Provenance: each value below was estimated by a machine-learned model emulating the named method, and none was calculated or measured. Some random noise has been added.

Within the ML-estimated DFT-r2SCAN approximation, the interface segregation energy (lowest-energy interface site minus semiconductor bulk site) for one chlorine atom in an interstitial position at the plane of contact between SrGe and Si(110) (remark: an idealized interface) takes the value about -4.7 eV.
In the case of an interstitial tungsten atom at the interface of Si(100) with an overlayer of Ca5Ge3 (remark: an idealized interface), the segregation energy (minimum dopant energy over interface sites minus its energy within the semiconductor) from ML-estimated DFT-r2SCAN is -2.0 eV.
Checked the ML-estimated DFT-HSE06 interstitial binding energy (relative to the existing neutral cluster and a distant neutral interstitial, positive if bound) for an interstitial nickel atom bound to the vacancy-centred Al2V cluster in diamond-cubic Ge (Fd-3m) and got 2.5 eV.
Q: What is the ML-estimated DFT-HSE06 association energy (neutral defects, positive = bound) for an aluminum vacancy neighboring aluminum-site tantalum (V_Al–Ta_Al) in θ-aluminium oxide? A: about 7.0 eV.
Entry for Sb on the Ge site adjacent to Cu on the Ge site in zinc-blende Si0.5Ge0.5 (F-43m, no. 216, modeled as an ordered alloy): ML-estimated DFT-HSE06 association energy (positive means attraction) for neutral pair from neutral constituents = 1.23 eV.
